Estimated by a model fitted to DFT

rock-salt MgO, interstitial C atom as a nearest neighbour of a vacant O site / ML-HSE06 (remark: shallow levels aren't counted) / +2/+1 thermodynamic level (from VBM): 2.92 eV
silicon, nearest-neighbor pair of a Mn interstitial and a F_i interstitial / surrogate HSE06 (remark: shallow levels aren't counted) / location of ε(+2/+1) above the valence band edge: 0.09 eV
HfZrO4 (Pc), nearest-neighbor pair of As replacing a Hf atom and substitutional Al on the Zr sublattice, an ordered alloy / ML-HSE06 / equilibrium binding energy at the host's own trapped hole's level: 0.39 eV
AlN (P63mc), vacancy-mediated Lu diffusion, wurtzite, on Al's site, paired with a vacancy of Al, charge -3 / surrogate r2SCAN / hopping barrier for long-range diffusion: 2.81 eV